Estimates, from a fitted model

Columns: ML-estimated bandgap [eV]; ML-estimated total thermal conductivity [W/(cm K)]; ML-estimated Debye temperature [kelvin]; ML-estimated volume per atom V₀ [Å³ per atom]; ML-estimated enthalpy of formation ΔH_f [eV/atom]
Ba0.8TbZn0.2AgTe3, 1.33 0.0070 179 30.9 -1.3
Ag3OBr0.42I0.58, 1.19 0.0037 143 20.2 -0.31
Ga1.65Cu0.37Se2.63, 1.81 0.029 254 23.6 -0.70
Ce2I13Rb3Sn, 2.17 0.0037 101 45.8 -1.4
AgIn3As2Se2, 0.50 0.018 204 27.4 -0.38
WS0.94Se1.06, 1.78 0.39 249 19.01 -0.76
Sn0.15Ge0.85S2, 3.17 0.026 236 25.0 -0.46
RbNb3Te1.9W0.1O12, 3.42 0.014 329 15.03 -2.2
Cs5S(PSe3)4, 2.10 0.0057 124 33.5 -0.79
Na1.6Cs0.4HgI4, 2.80 0.0033 88.4 41.7 -1.0
SiPSe, 1.89 0.052 226 23.4 -0.44
La0.9Nd0.1YbSe3, 1.33 0.009 220 26.5 -2.1
NaGaSe2 (C2/c), 2.84 0.018 204 24.9 -1.0
FeIO, 1.83 0.044 211 21.1 -1.1
Ba0.4Cu0.6IF, 2.31 0.0072 172 24.2 -1.9
CuSb2AgS4, 1.48 0.0069 227 21.9 -0.28